Estimated by a model fitted to DFT

With ML-estimated r2SCAN+rVV10, we obtain for Fm-3m VN (100) covered by I4/mmm VNi3 (112) an interfacial work of separation of 2.85 J m-2.
Calculations on Pm-3m CoAl(100) on I4/mmm In(101) with ML-estimated r2SCAN+rVV10 yield an interfacial work of separation of 3.92 J m-2.
Calculations on Pt(001) on YOF(0001) (rhombohedral oxyfluoride structure) with ML-estimated r2SCAN+rVV10 (remark: this method failed a lab check: a work of adhesion's change between two substrates) yield an interfacial work of separation of 0.5 J m-2.
Calculations on Pmc2_1 AlInN2 (010) [wurtzite (10-10)] covered by Pm-3m ZrRh3 (100) with ML-estimated r2SCAN+rVV10 (remark: this method failed a lab check: work of separation) yield an interfacial work of separation of 3 J m-2.
With ML-estimated r2SCAN+rVV10, we obtain for Pm-3m YPt3 (100) covered by Fm-3m Pb (100) an interfacial work of separation of 2.77 J m-2.
Calculations on P63/mcm Zr5Si3(10-10) on Pbca PdSe2(001) with ML-estimated r2SCAN+rVV10 (remark: this method failed a lab check: work of separation) yield an interfacial work of separation of 2.71 J m-2.
With ML-estimated r2SCAN+rVV10, we obtain for P4_2/mmc PtS (112) covered by Fd-3m Ge (100) an interfacial work of separation of 1.83 J m-2.
With ML-estimated r2SCAN+rVV10, we obtain for Pm-3m ScAl3 (111) covered by Pm-3m ThRh3 (111) an interfacial work of separation of 4.01 J m-2.